crystal & symmetry & theory & 12 component of the elastic stiffness tensor in Voigt notation [GPa] \\
\hline
Al1 Nb6 Ti1 & P1 & ML-DFT-r2SCAN & 132 \\